compound	space group	theory	imaginary dielectric function ε_2 (interband only) at 0.75 eV
rhombohedral Cu13Pt15Rh8	R-3m, #166	ML-r2SCAN	96
rhombohedral MgZr3Zn2Cu3Pd3	R-3, #148	ML-r2SCAN	50.5
tetragonal MgNi5As4	I4/mmm, #139	ML-r2SCAN+rVV10	41.4
cubic ScAuCoIn	F-43m, #216	ML-r2SCAN	32.8
trigonal Cs2V2AgSb2Se14	P-3m1, #164	ML-r2SCAN+rVV10	5.1
orthorhombic Ca5Sc2Zn3As8	Pnma, #62	ML-r2SCAN	2.47
tetragonal ScLa2Pt9	P4/mmm, #123	ML-r2SCAN	12.8
orthorhombic TiMoC	Pmmn, #59	ML-r2SCAN	42.4
trigonal TaZn2Sb2	P-3m1, #164	ML-r2SCAN+rVV10	18.5
monoclinic ScHf3Ti2N6	C2/m, #12	ML-r2SCAN	40.7
hexagonal La3Fe3PtIn2	P-62m, #189	ML-r2SCAN	47.7
NbRh4Ga5	P4/mmm	ML-r2SCAN	37.9
monoclinic SeIr3Sb2	C2/m, #12	ML-r2SCAN	32.3
monoclinic CaZn11Rh	C2/m, #12	ML-r2SCAN	78
orthorhombic Mg5Pd6Sn	Cmmm, #65	ML-r2SCAN	28.7
hexagonal Ca16Al3Zn14Pt4	P6_3/mmc, #194	ML-r2SCAN	57